| Crystal | Space group | System | Method | Remark | Result |
|---|---|---|---|---|---|
| BaPd2As2 | P4/mmm | - | ML-GGA-PBEsol | - | electrical resistivity at 300 K 25.3 μΩ cm |
| At1 Bi5 O7 | Ibca, no. 73 | - | ML-r2SCAN+rVV10 | - | G 20.1 GPa |
| N2 Ni1 Pt1(111) slab | P4₂/mmc, no. 131 | - | ML-r²SCAN | - | workfunction 5.19 eV |
| K1 Lu1 O8 S2 | R3̄, no. 148 | - | ML-r²SCAN | - | estimated energy band gap 6.75 eV |
| Al1 Ga7 Ge2 O16 | I4mm, no. 107 | germanium self-interstitial | ML-r2SCAN with HSE06 band edges | further charges may be stable | (1−/0) level relative to the valence band maximum 4.18 eV |
| Be5 S4 Se1 | R3m, no. 160 | selenium-on-sulfur antisite defect, under the most favorable growth conditions for the defect | ML-r2SCAN+rVV10 with HSE06 band edges | further charges may be stable | defect formation energy at mid-gap 0.03 eV |
| TiSe₂ in bilayer form | - | - | ML-r2SCAN+rVV10 | this method failed a lab check | work of separation 0.329 J/m² |
| crystalline Ni3Ti on amorphous ZrO2 | - | - | ML-r²SCAN | a learned potential made the glass | unrelaxed W_sep 3.54 J/m² |
| C₁₃H₁₉Cl₂NO | P1̄, no. 2 | - | ML-HSE | - | estimated energy band gap 4.43 eV |
| C2/m In2Si2O7(110) on P42/mnm SnO2(100) | - | - | ML-r2SCAN+rVV10 with HSE06 band edges | - | VBO (In₂Si₂O₇ − SnO₂) 0.08 eV |
| orthorhombic GdAlO₃ (001)/TiO₂ (101) (I4₁/amd) | - | - | ML-r2SCAN+rVV10 with HSE06 band edges | 4f levels left out | VBO (GdAlO₃ − TiO₂) 0.29 eV |
| a-Si₂₅As₃₃Te₄₂ | - | - | ML-r2SCAN+D3 | a learned potential made the glass | form. energy 0.06 eV atom⁻¹ |
| rhombohedral MgTiO₃ (011̄2) on triclinic HfZrO₄ (101) [baddeleyite (-101)] | - | - | ML-r2SCAN+rVV10 | this method failed a lab check | work of separation 2.15 J/m² |
| Al5 As2 P1 Se3 | Pmm2, no. 25 | 300 K | ML-r²SCAN | - | isotopically pure lattice thermal conductivity 16.2 W/mK |
| P-1 HfZrO4(001) [baddeleyite (001)] on P63/mmc LiNbO2(0001) | - | - | ML-r2SCAN+rVV10 with HSE06 band edges | - | VBO (HfZrO₄ − LiNbO₂) -4.85 eV |
| Cs1 Si4 Te16 V16 | P4/m, no. 83 | - | ML-GGA-PBEsol | - | formation energy per atom -0.48 eV atom⁻¹ |
| Mg5MnO6 | C2/m | - | ML-HSE | - | formation energy per atom -2.67 eV atom⁻¹ |
| AlAs₀.₀₆₂₅P₀.₀₆₂₅Sb₀.₈₇₅/Al₀.₉₃₇₅Ga₀.₀₆₂₅As₀.₆₂₅Sb₀.₃₇₅ heterostructure, strained to InAs₀.₈₇₅P₀.₁₂₅ (001) | - | - | ML-HSE06 + SOC | this method failed a lab check | VBO (AlAs₀.₀₆₂₅P₀.₀₆₂₅Sb₀.₈₇₅ − Al₀.₉₃₇₅Ga₀.₀₆₂₅As₀.₆₂₅Sb₀.₃₇₅) 0.13 eV |
| Pd4 Pr3 Sn4(110) slab | Immm, no. 71 | - | an ML model of the study of adsorption in HSE06+D4 (starting from r2SCAN's structures) | - | O* adsorption energy ΔE_ads (hybrid DFT, HSE06+D4) -1.07 eV |
| a-Ge₃₄Si₁₃As₁₁Te₄₂ | - | - | ML-r2SCAN+D3 | a learned potential made the glass | estimated band gap excluding tail states 1.07 eV |
| Fe9 Mg18 Mn1 S16 Te12 | P1̄, no. 2 | 300 K | ML-r²SCAN | - | isotopically pure lattice thermal conductivity 2.79 W/mK |
| SrHf₀.₇₅Ti₀.₂₅O₃/LaAl₀.₅Sc₀.₅O₃ heterostructure, strained to SrHf₀.₇₅Ti₀.₂₅O₃ (001) | - | - | an ML model of a dielectric-dependent hybrid + SOC | this method failed a lab check | VBO (SrHf₀.₇₅Ti₀.₂₅O₃ − LaAl₀.₅Sc₀.₅O₃) -0.24 eV |
| bilayer Cr3S4 | - | - | ML-r2SCAN+rVV10 | this method failed a lab check | work of separation 0.366 J/m² |
| YIr contact on GaP (001) | - | - | ML-r2SCAN with HSE06 band edges | this method failed a lab check | electron injection barrier 0.88 eV |